Learned estimates of DFT results for real and hypothetical materials (not simulated directly)

With ML-r²SCAN+rVV10, we obtain for amorphous Co92Mg8 oxide (remark: a learned potential made the glass) a dens. of 5.45 g/cm³.